Machine-learning estimates, not calculations

Ni3P(100) covered by cubic TaN(100) | surrogate r²SCAN+rVV10 | work of separation: 3.32 J/m²
SrSe(100) covered by Zr3Al3C5(0001) | surrogate r²SCAN+rVV10 (remark: this method failed a lab check: work of separation) | work of separation: 0.66 J/m²
NaMgF3(101) covered by Ba3SnO(100) | surrogate r²SCAN+rVV10 (remark: this method failed a lab check: work of separation) | work of separation: 1.15 J/m²
rhombohedral Ga2O3(0001) covered by Cu3Al(100) | surrogate r²SCAN+rVV10 (remark: this method failed a lab check: work of separation) | work of separation: 1.8 J/m²
ZnGa2O4(100) covered by Sr2Nb5O9(001) | surrogate r²SCAN+rVV10 (remark: this method failed a lab check: work of separation) | work of separation: 2.32 J/m²
Rh(100) covered by Co2MnGe(111) | surrogate r²SCAN+rVV10 | work of separation: 5.02 J/m²
Fm-3m Yb(110) on Fm-3m PbF2(111) | surrogate r²SCAN+rVV10 (remark: this method failed a lab check: work of separation) | work of separation: 1.44 J/m²
Sr(001) in contact with W-terminated WC(0001) | surrogate r²SCAN+rVV10 (remark: this method has passed no lab check, and failed one on pairs that react) | work of separation: 1.83 J/m²